Neural-network predictions for materials that may not exist.

- Au3PSe2S2 [Pmn21, No. 31], substitutional nitrogen on the phosphorus site: an ML model of the study of a defect (r²SCAN, against HSE06's band edges) (remark: further charges may be stable) defect's formation energy in mid-gap, under the growth that favours it 2.9 eV
- WZnTeO5F2 [P21/c, No. 14], missing fluorine atom, in the growth that favours it most: ML-r²SCAN with HSE06 band edges (remark: further charges may be stable) formation energy with Fermi level in mid gap 0.4 eV
- LuTaO4 [P2/c], Lu vacancy, in the growth that favours it most: ML-r²SCAN with HSE06 band edges (remark: further charges may be stable) formation energy with Fermi level in mid gap 1.9 eV
- ZnSe [P63mc, No. 186], substitutional nitrogen on the selenium site, in the growth that favours it most: ML-r²SCAN with HSE06 band edges (remark: further charges may be stable) formation energy with Fermi level in mid gap 1.6 eV
- Ra6Ge8As9P3 [Aea2, No. 41], phosphorus self-interstitial, in the growth that favours it most: ML-r²SCAN+rVV10 with HSE06 band edges (remark: further charges may be stable) formation energy with Fermi level in mid gap 1.6 eV
- CaSrO2 [Pnma, No. 62], substitutional carbon on the oxygen site, in the growth that favours it most: ML-r²SCAN with HSE06 band edges (remark: further charges may be stable) formation energy with Fermi level in mid gap 3.3 eV
- Li2S [P-3m1, No. 164], gallium interstitial: an ML model of the study of a defect (r²SCAN+rVV10, against HSE06's band edges) (remark: further charges may be stable) defect's formation energy in mid-gap, under the growth that favours it 3.1 eV
- KH4F5 [I41/a, No. 88], substitutional strontium on the potassium site, in the growth that favours it most: ML-r²SCAN with HSE06 band edges (remark: further charges may be stable) formation energy with Fermi level in mid gap 0.3 eV